README: all listed values are machine-learned estimates of what the stated method would give and should not be cited as calculations or measurements. Some random noise has been added.

The entry for the Cu(001)-on-4H-structured SiC(11-20) interface carrying 3.7 oxygen atoms per square nanometre (remark: this method failed its lab check) records the ML-estimated r2SCAN+rVV10 impurity-modified work of separation as 2.8 J/m².
Method: ML-estimated r2SCAN+rVV10; property: film-substrate work of separation (including relaxation, with the impurity remaining on the surface where it is more stable); structure: the Pt(111)/β-gallia-structured Ga2O3(100) boundary decorated with sulfur at a coverage of 0.50 ML (remark: this method failed a lab check: a work of adhesion's change between two substrates); value: 0.51 J/m².
The entry for Na(110) in contact with BaO(001) across an interface containing hydrogen at an areal density of 13.1 nm^-2 (remark: this method failed a lab check: a work of adhesion's change between two substrates) records the ML-estimated r2SCAN+rVV10 interfacial work of separation (both surfaces relaxed, impurity retained by the one that binds it more strongly) as 1.0 J/m².
Q: What is the ML-estimated DFT-r2SCAN work of separation for Rh(001) in contact with PtCoO2(01-12) across an interface containing an amount of carbon equivalent to 0.42 ML (remark: not checked against measurements)? A: 1.24 J/m².
As for an overlayer of Au(111) on Ti-terminated PbTiO3(100) with silicon at an areal density of 3.1 nm^-2 at the buried interface (remark: not checked against measurements), the relaxed work of separation with ML-estimated DFT-r2SCAN comes out at about 0.79 J/m².
The value we adopt for the ML-estimated DFT-r2SCAN work of separation (relaxed, with the impurity staying on whichever surface gives the lower energy) of the Ir(001)/NaF(001) boundary decorated with 0.69 ML of fluorine (remark: not checked against measurements) is about 0.1 J/m².
The ML-estimated r2SCAN+rVV10 data give the relaxed work of separation for an overlayer of Ag(111) on W2C(111) with a sheet density of 9.2e14 chromium atoms per cm² at the buried interface (remark: this method has passed no lab check, and failed one on pairs that react) as about 2.9 J/m².
Checked the ML-estimated DFT-r2SCAN impurity-modified work of separation for Al(111) on TaB(101) with aluminum at 5.9 atoms per nm² between them (remark: not checked against measurements) and got 2.3 J/m².
Estimated relaxed separation work (lower of the values for leaving the impurity on the film or on the substrate) for the Mo(110)/CoSi(110) interface after the addition of 0.67 ML of carbon (remark: not checked against measurements) (ML-estimated DFT-r2SCAN): 2.4 J/m².
The short answer is that the ML-estimated r2SCAN+rVV10 relaxed interfacial work of separation for a film of Pd(111) on MoC(10-10) with 1.2e15 atoms/cm² of aluminum at the interface (remark: this method has passed no lab check, and failed one on pairs that react) is 5.0 J/m².
As for the Ni(111)/baddeleyite-structured ZrO2(111) interface with oxygen at a dose of 5.1e14 cm^-2 (remark: this method failed a lab check: a work of adhesion's change between two substrates), the relaxed work of separation with ML-estimated r2SCAN+rVV10 comes out at 1.4 J/m².
Using ML-estimated r2SCAN+rVV10, we find that the relaxed work of separation for Pd(001) on rutile-structured TiO2(110) with carbon at a dose of 3.9e14 cm^-2 trapped beneath the film (remark: this method failed a lab check: a work of adhesion's change between two substrates) is 1.0 J/m².
ML-estimated r2SCAN+rVV10 relaxed separation work (lower of the values for leaving the impurity on the film or on the substrate) for bixbyite-structured In2O3(110) covered first with chlorine impurities at 1.4e15 cm⁻² and then with Ni(001) (remark: this method failed a lab check: a work of adhesion's change between two substrates): 0.5 J/m².
Based on ML-estimated r2SCAN+rVV10, the impurity-modified work of separation for Ag(111)/baddeleyite-structured HfO2(111) with a sheet density of 4.1e14 phosphorus atoms per cm² between film and substrate (remark: this method failed a lab check: a work of adhesion's change between two substrates) is estimated at 0.6 J/m².
ML-estimated DFT-r2SCAN relaxed work of adhesion for Os(0001) deposited over oxygen at an areal density of 5.4 nm^-2 on B-terminated TiB2(0001) (remark: not checked against measurements): 0.92 J/m².
Applied to Pt-terminated PtCoO2(0001) coated with Ir(111), with 6.3 hydrogen atoms per square nanometre at the boundary (remark: this method has passed no lab check, and failed one on pairs that react), ML-estimated r2SCAN+rVV10 gives the relaxed work of separation as about 4.0 J/m².
As for a layer of Au(111) on a substrate of Ta-terminated Ta2N(0001) with boron at 0.62 monolayer coverage sandwiched between them (remark: not checked against measurements), the relaxed interfacial work of separation with ML-estimated DFT-r2SCAN comes out at about 2.6 J/m².
